Estimates for ideal, clean interfaces

ML-r²SCAN+rVV10 run on Fm-3m Co2FeAl(100) on Pa-3 RuTe2(100) (remark: this method failed a lab check: work of separation) finished: work of separation W_sep = 2.25 J/m2
ML-r²SCAN+rVV10 run on cubic GeTe(111) covered by δ-Ni2Si(101) (remark: this method failed a lab check: work of separation) finished: work of separation W_sep = 1.64 J/m2
ML-r²SCAN+rVV10 run on cubic V3Sb(111) covered by tetragonal WSi2(110) finished: work of separation W_sep = 4.16 J/m2
ML-r²SCAN+rVV10 run on ilmenite-type CaSnO3(0001) covered by CsCl-type TmTl(111) (remark: this method failed a lab check: work of separation) finished: work of separation W_sep = 1.98 J/m2
ML-r²SCAN+rVV10 run on cubic PbS(111) covered by hexagonal SrAgP(10-12) finished: work of separation W_sep = 0.82 J/m2
ML-r²SCAN+rVV10 run on hexagonal BeO(10-10) covered by cubic Mg2Ge(111) finished: work of separation W_sep = 0.59 J/m2
ML-r²SCAN+rVV10 run on Fm-3m Mg2Si(110) on I-42d ZnSnSb2(110) finished: work of separation W_sep = 1.48 J/m2
ML-r²SCAN+rVV10 run on X1-La2SiO5(010) covered by rhombohedral Bi(01-12) (remark: this method failed a lab check: work of separation) finished: work of separation W_sep = 0.47 J/m2